CeI4O12 in P42/n, #86, O vacancy (V_O), in the growth limit that most favours this defect by ML-r2SCAN with HSE06 band edges (remark: further charges may be stable) -> formation energy with Fermi level in mid gap 0.89 eV
C5H7N9 in Pc, #7 by ML-HSE06 -> predicted band gap 4.60 eV